Estimates, from a fitted model

ML-estimated linear expansion coefficient [ppm/K]
TaH2 10
Al0.94Si0.06 20
rhombohedral SrGeGa2Se6 (R3, No. 146) 11
Sr0.1Y2.9GaO6 10
Ta0.2Zr0.8N 8.0
Hf0.25Nb0.75C0.94 7.7
Hf3CO8 6.4
C2O2(Se2O5)(SeO3)2 28
cubic BaLi0.85Cs0.15F2.8O0.1 (Pm-3m, No. 221) 29
RbCaCl3 30
cubic Tb2CrTaO7 (Fd-3m, No. 227) 7.7
NaYS2O6 19
tetragonal K3SnH5 (I4/mcm, No. 140) 31
Os0.53Ru0.47 5.4
Tb2V3In3Ir2O19 4.8
Sr4YB3Rh2O13 10
VC0.44N0.44 8
MnHfLaO 11
FeH3 16
Mg2TaN3 9
Fe2NiS4 16
LuNaO8Te2 11
Ga2S0.75Te2.25 11
K2Pd0.25Pt0.75C2 22